{"formula": "CaMgSn2P4O16", "sg": "P1", "xc": "ML-r2SCAN+U", "energy of formation [eV/atom]": -2.56}
{"formula": "Na2MnNp2S6", "sg": "C2/m", "xc": "ML-r2SCAN meta-GGA", "energy of formation [eV/atom]": -1.65}
{"formula": "PtVAsO6", "sg": "P-1", "xc": "ML-r2SCAN+U", "energy of formation [eV/atom]": -1.52}
{"formula": "Sc2TaMn5ReMo2", "sg": "C2/m", "xc": "ML-r2SCAN meta-GGA", "energy of formation [eV/atom]": -0.02}
{"formula": "Sc7Fe2CoS7N4", "sg": "F-43m", "xc": "ML-r2SCAN meta-GGA", "energy of formation [eV/atom]": -1.71}
{"formula": "Nb4Rh17Te4", "sg": "Amm2", "xc": "ML-r2SCAN meta-GGA", "energy of formation [eV/atom]": -0.45}
{"formula": "Hf4Si3AsTe4", "sg": "P-42m", "xc": "ML-r2SCAN meta-GGA", "energy of formation [eV/atom]": -0.82}
{"formula": "Ba3La4In8Ge7", "sg": "R-3m", "xc": "ML-r2SCAN meta-GGA", "energy of formation [eV/atom]": -0.65}